Calculated results with some random noise added

approximate HSE06 gives a single H interstitial directly beside the V_Si defect in 4H-SiC (space group P63mc) (remark: v_Si–H_i can rearrange into a lower defect) a transition level above valence band (0/-1) of 1.06 eV. approximate HSE06 predicts that a complex of the Hf_Al substitutional defect and Y substituting for Al at nearest-neighbour separation in wurtzite AlN (space group P63mc) has a +1/0 level, VBM-referenced of 4.47 eV.